Neural-network predictions for materials that may not exist

Si0.78125Ge0.21875/Si0.15625Ge0.84375 on Si0.8125Ge0.1875(110) by ML-HSE06 + spin-orbit coupling (remark: this method failed a lab check) -> VBO (Si0.78125Ge0.21875 − Si0.15625Ge0.84375) -0.66 eV
AlxGa1−xAs (x = 0.75)–Si1−xGex (x = 0.875) heterointerface grown on In0.125Ga0.875P(001) by ML-HSE06 + spin-orbit coupling (remark: this method failed a lab check) -> VBO (Al0.75Ga0.25As − Si0.125Ge0.875) -0.99 eV
InxGa1−xAs (x = 0.375)–In0.0625Al0.5Ga0.4375As0.375Sb0.625 heterointerface grown on InP(001) by ML-HSE06 + spin-orbit coupling (remark: this method failed a lab check) -> VBO (In0.375Ga0.625As − In0.0625Al0.5Ga0.4375As0.375Sb0.625) -0.29 eV
AlAs0.4375P0.5625/In0.0625Ga0.9375As on InP(001) by ML-HSE06 + spin-orbit coupling (remark: this method failed a lab check) -> VBO (AlAs0.4375P0.5625 − In0.0625Ga0.9375As) -0.66 eV
AlAs1−xPx (x = 0.125)–AlAs1−xPx (x = 0.375) heterointerface grown on GaAs(001) by ML-HSE06 + spin-orbit coupling (remark: this method failed a lab check) -> VBO (AlAs0.875P0.125 − AlAs0.625P0.375) 0.08 eV
InxGa1−xAs (x = 0.375)–In0.1875Al0.8125As0.875Sb0.125 heterointerface grown on GaAs(001) by ML-HSE06 + spin-orbit coupling (remark: this method failed a lab check) -> VBO (In0.375Ga0.625As − In0.1875Al0.8125As0.875Sb0.125) 0.26 eV
Al0.0625Ga0.9375As0.3125P0.6875–Si heterointerface grown on In0.125Ga0.875P(110) by ML-HSE06 + spin-orbit coupling (remark: this method failed a lab check) -> VBO (Al0.0625Ga0.9375As0.3125P0.6875 − Si) -0.09 eV
ZnxMg1−xS (x = 0.625)–ZnxMg1−xS (x = 0.1875) heterointerface grown on ZnSe(001) by ML-HSE06 + spin-orbit coupling (remark: this method failed a lab check) -> VBO (Zn0.625Mg0.375S − Zn0.1875Mg0.8125S) 0.52 eV
In0.625Al0.1875Ga0.1875As/AlAs0.75Sb0.25 on InP(001) by ML-HSE06 + spin-orbit coupling (remark: this method failed a lab check) -> VBO (In0.625Al0.1875Ga0.1875As − AlAs0.75Sb0.25) 0.08 eV
InxAl1−xP (x = 0.125)–In0.1875Al0.25Ga0.5625As0.75Sb0.25 heterointerface grown on GaP(001) by ML-HSE06 + spin-orbit coupling (remark: this method failed a lab check) -> VBO (In0.125Al0.875P − In0.1875Al0.25Ga0.5625As0.75Sb0.25) -1.50 eV
Zn0.125Cd0.875Se0.625Te0.375/Hg0.4375Mg0.5625Te on CdTe(001) by ML-HSE06 + spin-orbit coupling (remark: this method failed a lab check) -> VBO (Zn0.125Cd0.875Se0.625Te0.375 − Hg0.4375Mg0.5625Te) -0.02 eV
ZnxCd1−xSe (x = 0.375)–Al0.5625Ga0.4375As0.375Sb0.625 heterointerface grown on In0.9375Ga0.0625P(001) by ML-HSE06 + spin-orbit coupling (remark: this method failed a lab check) -> VBO (Zn0.375Cd0.625Se − Al0.5625Ga0.4375As0.375Sb0.625) -1.21 eV
In0.3125Ga0.6875As0.8125Sb0.1875–GaAs1−xSbx (x = 0.25) heterointerface grown on InP(110) by ML-HSE06 + spin-orbit coupling (remark: this method failed a lab check) -> VBO (In0.3125Ga0.6875As0.8125Sb0.1875 − GaAs0.75Sb0.25) -0.09 eV
ZnxCd1−xSe (x = 0.4375)–In0.9375Al0.0625As0.375P0.625 heterointerface grown on Zn0.5Cd0.5Se(001) by ML-HSE06 + spin-orbit coupling (remark: this method failed a lab check) -> VBO (Zn0.4375Cd0.5625Se − In0.9375Al0.0625As0.375P0.625) -0.57 eV
AlAs1−xPx (x = 0.0625)–AlxGa1−xP (x = 0.5) heterointerface grown on Si(110) by ML-HSE06 + spin-orbit coupling (remark: this method failed a lab check) -> VBO (AlAs0.9375P0.0625 − Al0.5Ga0.5P) 0.38 eV
InAs1−xPx (x = 0.5625)–In0.6875Al0.3125As0.875P0.125 heterointerface grown on GaAs(110) by ML-HSE06 + spin-orbit coupling (remark: this method failed a lab check) -> VBO (InAs0.4375P0.5625 − In0.6875Al0.3125As0.875P0.125) 0.01 eV